Surrogate-model predictions

orthorhombic antiperovskite Ba₃GeO(010) with a tetragonal Zr₅Te₄(110) overlayer
functional: ML-predicted r²SCAN+rVV10
remark: this method failed a lab check: work of separation
work of separation: 1.12 J m-2

Cu(111)/HfSi(111) interface
functional: ML-predicted r²SCAN+rVV10
remark: this method has passed no lab check, and failed one on pairs that react
work of separation: 2.94 J m-2